- glassy Se$_{52}$Ga$_{23}$Ge$_{16}$Si$_{9}$: ML-HSE06 (remark: a learned potential made the glass) predicted energy gap excluding band tails 2.2 eV
- YTa$_{2}$O$_{5}$N [Pc]: ML-r²SCAN heat of formation -3.1 eV atom⁻¹
- Co$_{2}$Ni$_{2}$Cu(112) [I4/mmm]: an ML model of the study of adsorption in HSE06 (starting from r2SCAN's structures) sulfur adsorption energy calculated with the HSE06 hybrid functional -1.9 eV
- amorphous Y48Si46Al6 oxide: ML-r²SCAN (remark: a learned potential made the glass) zero-frequency dielectric constant 11
- glassy Ta$_{2}$O$_{5}$-HfO$_{2}$-SiO$_{2}$ (molar ratio 58.7:27:14.3): ML-r2SCAN with HSE06's shift (remark: a learned potential made the glass; this method failed a lab check) predicted E$_{Tauc}$ 4.8 eV
- La$_{2}$Ru$_{3}$Zn(10$\bar{1}$1) [R$\bar{3}$m]: ML-r²SCAN surface energy σ 1.2 J/m²
- Sr$_{2}$MgSi$_{2}$(211) [P4/mbm]: an ML model of the study of adsorption in HSE06 (starting from r2SCAN+rVV10's structures) sulfur adsorption energy calculated with the HSE06 hybrid functional -2.5 eV
- glassy B$_{2}$O$_{3}$-In$_{2}$O$_{3}$ (30 mol% In$_{2}$O$_{3}$, balance B$_{2}$O$_{3}$): ML-r2SCAN+rVV10 (remark: a learned potential made the glass) formation energy E$_{f}$ -2.3 eV atom⁻¹
- CsKBeTeS [Ibam], neutral K vacancy, K-rich: ML-r2SCAN+rVV10 formation energy E$_{f}$ 2.9 eV
- crystalline NbTaN$_{2}$/amorphous ZrO$_{2}$ gate stack: ML-r²SCAN (remark: a learned potential made the glass) unrelaxed work of adhesion 2.1 J/m²
- Sr3Mg3Re2Ru2Rh2 [P1]: ML-r²SCAN predicted bandgap energy 0.0 eV
- Pr$_{5}$Si$_{2}$O$_{8}$(SeO$_{3}$)$_{3}$F [P$\bar{1}$], F$_{i}$, in the growth limit that most favours this defect: ML-r2SCAN with HSE06 band edges (remark: further charges may be stable) formation energy for E$_{F}$ in the middle of the band gap 0.5 eV
- Ta$_{7}$N$_{8}$ [P$\bar{1}$]: ML-r²SCAN ħω_p 3.5 eV
- Mg$_{8}$C$_{5}$O$_{4}$ [C2/m]: ML-r²SCAN heat of formation -1.3 eV atom⁻¹
- P-62m Pd2Si(10-10) on C2/m GaTe(20-1): ML-r2SCAN+rVV10 with HSE06 band edges (remark: this method failed a lab check) n-type Schottky barrier 0.7 eV
- C$_{6}$H$_{12}$Br$_{4}$N$_{2}$O$_{2}$Sn [P$\bar{1}$]: ML-r2SCAN+rVV10 heat of formation -0.4 eV atom⁻¹